compound  symmetry  case  method  result
Cd₃S₂I₂  Imma  -  ML-r2SCAN+rVV10  predicted minimum direct band gap with spin-orbit coupling 1.9 eV
PtGeS₄  C2/m  at 300 kelvin  ML-DFT-r2SCAN  median heat-carrier speed 3.2 km s⁻¹